Estimated by a model fitted to DFT

At the surrogate r²SCAN+rVV10 level, a film of cubic InP(100) on tetragonal BaO2(001) shows a work of separation of 0.5 J m⁻².